Interstitial Cu in Mg2Sn3As6S4O35 [P212121] was studied in an ML model of the study of a defect (r2SCAN, against HSE06's band edges) (remark: further charges may be stable), where its defect's formation energy in mid-gap, under the growth that favours it equals 0.68 eV.